## TbSnS3 (space group P-1), (010) surface
ML-r²SCAN+rVV10 results
γ_surf: 0.41 J m⁻²

## K3Sc3TcO8 (space group R-3m)
ML-r2SCAN results
hole effective mass: 4.6 m₀

## P31N59H10 glass (density 1.821 g/cm³)
ML-r2SCAN results
remark: a learned potential made the glass
zero-frequency dielectric constant: 5.42

## ordered Ga0.5Al0.5Sb (space group R3m), V_Al center, at the allowed chemical potentials that minimize its formation energy
ML-r²SCAN+rVV10 with HSE06 band edges results
remark: further charges may be stable
formation energy with the Fermi level at midgap: 2.09 eV